Wherever a method is named below, the value is a machine-learned estimate of what it would give, not a calculation or measurement. Some random noise has been added.

ML-r2SCAN+rVV10 | Y(0001) in contact with Ta2C(01-11) (anti-CdI2 structure) across an interface containing 10.0 atoms of Cl per square nanometre (remark: this method has passed no lab check, and failed one on pairs that react) | relaxed work of separation | about 0.81 J/m2
Turning to Ti-ended 211 MAX-type Ti2SC(0001) covered first with 1.3e15 Cl atoms per square centimetre and then with Cu(111) (remark: this method has passed no lab check, and failed one on pairs that react), the ML-r2SCAN+rVV10 work of separation after relaxation amounts to about 0.7 J/m².
At the ML-r2SCAN+rVV10 level, the interfacial work of separation (both surfaces relaxed, impurity retained by the one that binds it more strongly) for rutile-type RuO2(110) covered first with 2.0 atoms of Cl per square nanometre and then with Pt(001) (remark: this method has passed no lab check, and failed one on pairs that react) is about 1.3 J/m2.
With the ML-r2SCAN+rVV10 functional, the work of separation (relaxed, with the impurity staying on whichever surface gives the lower energy) for an overlayer of Ba(110) on rock salt-type MgO(001) with a sheet density of 1.9e14 N atoms per cm² at the buried interface (remark: this method failed a lab check: a work of adhesion's change between two substrates) works out to about 0.21 J/m2.
The ML-r2SCAN+rVV10 result for the relaxed film-substrate work of separation of α-cristobalite-type SiO2(101) coated with W(110), with Cl at 1/4 monolayer coverage at the boundary (remark: this method failed a lab check: a work of adhesion's change between two substrates) is 0.6 J/m².
Checked the ML-r2SCAN+rVV10 interfacial work of separation (both surfaces relaxed, impurity retained by the one that binds it more strongly) for the NiAl(110)/LaScO3(100) (orthorhombic perovskite structure) junction incorporating a sheet density of 1.1e15 P atoms per cm² (remark: this method failed a lab check: a work of adhesion's change between two substrates) and got about 1.0 J/m².
The ML-r2SCAN+rVV10 result for the relaxed separation energy per unit area of the Pd(001)/ζ-Fe2N-type W2C(111) junction incorporating 6.1 atoms/nm² of H (remark: this method has passed no lab check, and failed one on pairs that react) is 3.4 J/m2.
The ML-r2SCAN+rVV10 value of the work of adhesion (energy per area to part the interface into relaxed surfaces, leaving the impurity where the energy is lower) for In(101) on B-type pentoxide-type Ta2O5(111) with Zr at 1/3 monolayer coverage where the two meet (remark: this method failed a lab check: a work of adhesion's change between two substrates) is 1.2 J/m².
